formula	space group	system	theory	remark	result
AlAsP (P fraction 0.125)/Al0.4375Ga0.5625As0.8125Sb0.1875 heterojunction on a (110) Ge substrate	-	-	ML-HSE06 with spin–orbit coupling	this method failed a lab check	hole barrier from the first layer into the second layer -0.75 eV
Bi2Ge2Se7	Pc	-	ML-HSE06 with spin-orbit coupling where it matters, over all directions	-	electron band mass 0.49 m_e
CsO(010) on top of bcc W(100)	-	-	ML-r2SCAN+rVV10	this method failed a lab check	work of separation W_sep 1.94 J/m^2
Ti6Mo2Fe11	P-6m2	(11-26) facet	ML-r²SCAN	-	surface energy γ 2.60 J/m^2
CaS(100) on top of triclinic HfZrO4(101) [baddeleyite (-101)], fit 2	-	-	ML-r2SCAN+rVV10	this method failed a lab check	work of separation W_sep 1.09 J/m^2
Ir(100)–monolayer GeS interface	-	-	ML-r2SCAN+rVV10 with HSE06 band edges	this method failed a lab check	Schottky barrier height for electrons 0.86 eV
ScTiRu2	Fm-3m	(211) facet	ML-r2SCAN+rVV10	-	surface energy γ 2.81 J/m^2
Y5RuAu4	P4/mmm	-	ML-r²SCAN	-	enthalpy of formation -0.79 eV atom⁻¹
SiSeS	P2_1/c	selenium-site bromine, under the most favorable growth conditions for the defect	ML-r2SCAN+rVV10 with HSE06 band edges	further charges may be stable	E_form (E_F at midgap) 1.41 eV
UTl4Si4Se14	P2_1	-	ML-r2SCAN+rVV10	-	electron band mass 17.1 m_e
LaNiIn	P-62m	-	ML-r²SCAN	-	intrinsic resistivity at 300 K 91 μΩ-cm
Ba4As2Se	Pnma	-	ML-r2SCAN+rVV10	-	electron band mass 0.52 m_e